Estimates, from a fitted model

Each compound, then its ML-estimated direct gap E_g^d [electron volts]
Ba3Ag2Si2Se8 2.56
CdZrN2 (cadmium zirconium nitride) 2.70
monoclinic SrSnTe2 (strontium tin telluride) (No. 8) 0.82
CaAl2Se2O2 4.54
thallium(III) selenide 1.13
orthorhombic RbCaSbS4 (No. 62) 3.01
LiBH9Cl2N 7.44
Cu3Sb0.89Sn0.11S4 1.04
Cs2AgBiBr0.71I5.29 2.00
SrKRbF4 9.84
Hg2Ga2S5 (mercury gallium sulfide) 2.23
Ge0.81Sn0.19 0.48
Ge5H3Se 1.90
CsSrBiTe3 (cesium strontium bismuth telluride) 1.30
SrDy2S4 (strontium dysprosium sulfide) 2.95
GaSI 3.27